Surrogate-model predictions

silicon, interstitial Mn adjacent to substitutional Bi on the Si site; estimated HSE06 (remark: shallow levels aren't counted); position of the +1/0 level above the VBM 0.83 eV
BeO, Se_O–V_O pair carrying total charge 0, wurtzite; ML-estimated r2SCAN; diffusion barrier 5.27 eV
wurtzite AlN, single C interstitial and one C atom in place of a host N atom side by side; estimated HSE06 (remark: shallow levels aren't counted); distance of the 0/-1 level below the conduction band 2.21 eV
alpha-Al2O3 [R-3c], single Al vacancy in the first coordination shell of the Cu interstitial; ML-estimated HSE06; association energy for v_Al(0) + Cu_i(+2) → v_Al–Cu_i(+2) 2.79 eV
tetragonal SrTiO3, indium on the titanium site paired with an extra, interstitial manganese atom; ML-HSE06; binding energy of the +3 complex 0.29 eV
monoclinic HfO2, Ta on Hf's site next to interstitial Cr; ML-HSE06; binding energy of the pair in charge state -2 0.4 eV
Hf0.5Zr0.5O2 in hafnia's polar orthorhombic form, with Hf and Zr in alternate (001) planes, Ag replacing a Zr atom next to Ge replacing a Hf atom; ML-HSE06 (remark: shallow levels aren't counted); location of ε(-3/-5) above the valence band edge 4.65 eV
diamond-cubic Ge [Fd-3m], Ag_Ge-Al_Ge complex; ML-predicted HSE06 (remark: shallow levels aren't counted); energy of the 0/-1 transition below the conduction band bottom 0.6 eV
hexagonal La2O3, substitutional N on the O site immediately neighbouring substitutional Mg on the La site; ML-estimated HSE06; pair binding energy at total charge +4 2.23 eV
bixbyite Y2O3, F_O-Sr_Y pair; ML-HSE06; binding energy (positive if they attract) (F_O(-1) + Sr_Y(-1) → F_O–Sr_Y(-2)) -0.17 eV
cubic Sc2O3 [Ia-3], As on O's site next to Si on O's site; surrogate HSE06; fixed-charge binding energy (q = +3) 3.29 eV
hexagonal GeO2, Ti-on-Ge substitution and Zr occupying one Ge site side by side; ML-predicted HSE06; binding energy of the +1 complex 0.4 eV
β-Ga2O3, 1NN complex of Ni substituting for Ga with Zn occupying one Ga site; ML-HSE06; binding energy (attraction positive) for Ni_Ga(+1) + Zn_Ga(+1) → Ni_Ga–Zn_Ga(+2) 0.16 eV
orthorhombic Si2N2O, complex of a Ca_Si substitution and a V_N vacancy; ML-HSE06 (remark: shallow levels aren't counted); transition level above valence band (+2/+1) 0.62 eV
zinc-blende InP, nearest-neighbor pair of a molybdenum atom occupying an indium site and a Ga_In substitution; ML-estimated HSE06 (remark: shallow levels aren't counted); thermodynamic +1/0 level above the valence band 1.13 eV
bixbyite In2O3, single C atom replacing O next to a vacant In site; estimated HSE06 (remark: shallow levels aren't counted); E_C − ε(+5/+3) 1.28 eV
monoclinic ZrO2 [P21/c], C_Zr-W_Zr complex; ML-estimated HSE06; binding energy (positive if they attract) (C_Zr(+2) + W_Zr(+2) → C_Zr–W_Zr(+4)) 0.24 eV
4H-SiC, O interstitial as a nearest neighbour of the Li_i defect; ML-predicted HSE06 (remark: shallow levels aren't counted); +1/-1 charge-state transition energy above the VBM 2.14 eV
sphalerite-type CdTe, Si atom occupying a Cd site paired with interstitial Cr; ML-predicted HSE06 (remark: shallow levels aren't counted); +2/+1 thermodynamic level (from VBM) 1.33 eV
β-Si3N4, Na on Si's site next to a vacancy of N; ML-estimated HSE06 (remark: shallow levels aren't counted); ε(-2/-4) referenced to the valence band edge 5.1 eV
zinc-blende ZnS, Si_S-V_S pair [0]; ML-r2SCAN; hopping barrier for long-range diffusion 2.16 eV
zinc-blende GaAs, Cl_i interstitial beside O substituting for As; estimated HSE06; binding energy at E_F = the valence band's top 0.68 eV
zinc-blende SiGe, W_Ge substitution beside Sn replacing a Ge atom, an ordered alloy; surrogate HSE06 (remark: shallow levels aren't counted); transition level above valence band (+1/0) 0.76 eV
wurtzite ZnO, Zn-site Fe with an adjacent Zn vacancy in charge state -1; ML-estimated r2SCAN; migration enthalpy 1.09 eV
SnO2 [P42/mnm], interstitially diffusing Pd in the +4 charge state, rutile; ML-HSE06; diffusion barrier 1.45 eV
IGZO [P2/m], complex formed by an interstitial vanadium atom and a Ga antisite on the In site, ordered alloy phase; estimated HSE06; complex binding energy (> 0 is attractive) for neutral pair from neutral constituents 0.38 eV
wurtzite GaN, Ba_Ga-La_Ga pair; estimated HSE06; binding energy (positive if they attract) (Fermi level at the conduction band's bottom) 0.19 eV
zinc-blende AlAs, nearest-neighbor pair of a Te_As substitution and molybdenum in place of one aluminum atom; ML-estimated HSE06; fixed-charge binding energy for Mo_Al(0) + Te_As(+1) → Mo_Al–Te_As(+1) 0.32 eV
c-boron nitride, pair made of an interstitial vanadium atom and B-site In; ML-estimated HSE06; binding energy (positive if they attract) (In_B(0) + vanadium_i(0) → In_B–vanadium_i(0)) 0.92 eV
C54 TiSi2, Te_Si–V_Si pair; surrogate r2SCAN; activation energy for migration 1.15 eV
ZnSe, C on Se moving with a neighbouring V_Se [-2], zinc-blende; surrogate r2SCAN; kinetic barrier to long-range diffusion 2.32 eV
zinc-blende BAs, Ni_B bound to a nearest-neighbour B vacancy with charge +2; estimated r2SCAN; diffusion barrier 3.76 eV